Crystal	Method	Specific mass [g/cm3]
glassy Si0.72Y0.2Al0.08O1.86	an ML model of a learned potential	2.81
amorphous Si77Ta23 oxynitride with 6% N	an ML model of a learned potential	3.39
glassy S0.62As0.2Sb0.18	an ML model of a learned potential	3.43
glassy Se0.47S0.2Si0.13Ge0.12Sb0.08	an ML model of a learned potential	3.43
glassy silicon strontium scandium titanium oxynitride (Si0.36Sr0.25Sc0.23Ti0.16O1.314N0.214)	an ML model of a learned potential	3.56
amorphous Sr65Si35 oxynitride with 24% N	an ML model of a learned potential	4.01
amorphous Se63Y37 oxynitride with 29% N	an ML model of a learned potential	4.50
glassy titanium silicon oxynitride (Ti0.59Si0.41O1.042N0.639)	an ML model of a learned potential	3.67
glassy Se0.38Sb0.32Ge0.3	an ML model of a learned potential	5.18
glassy Se0.74Ge0.19Sb0.07	an ML model of a learned potential	4.19
glassy strontium silicon aluminum oxynitride (Sr0.52Si0.33Al0.15O0.747N0.439)	an ML model of a learned potential	3.82
glassy La0.42Al0.27Si0.18Ta0.13O1.72	an ML model of a learned potential	5.21
glassy silicon tantalum scandium oxynitride (Si0.46Ta0.47Sc0.07O1.886N0.21)	an ML model of a learned potential	4.78
amorphous Si53Y24Mg23 oxide	an ML model of a learned potential	3.22
glassy Si0.73Y0.2La0.07O1.87	an ML model of a learned potential	3.09
glassy germanium magnesium oxynitride (Ge0.85Mg0.15O0.964N0.591)	an ML model of a learned potential	3.84